These calculated values have been blurred a little, so none is exact

m-HfO2, defect pair of Y incorporated on the Hf sublattice and Ta incorporated on the Hf sublattice / approximate hybrid DFT (HSE06) / pairing energy ((Ta_{Hf}–Y_{Hf})^{0} formed from Ta_{Hf}^{+1} + Y_{Hf}^{-1}, energy cost of separating the pair): 0.37 eV
monoclinic O2Zr (space group P2_1/c, no. 14), defect pair of Y incorporated on the Zr sublattice and N incorporated on the O sublattice / approximate hybrid DFT (HSE06) (remark: N_O–Y_Zr(+6) has rearranged away from the named sites; the host may rearrange around N_O–Y_Zr(+6); N_O–Y_Zr(+6) may not be converged; the host may rearrange around Y_Zr(+1)) / pairing energy (Fermi level at the host's own trapped hole's level, energy cost of separating the pair): 1.09 eV